Estimates for ideal, clean interfaces

Formula, Functional, Remark, Work of separation [J/m²]
Sr₄As₂O(110) covered by PtSi(011), surrogate r²SCAN+rVV10, this method failed a lab check: work of separation, 1.22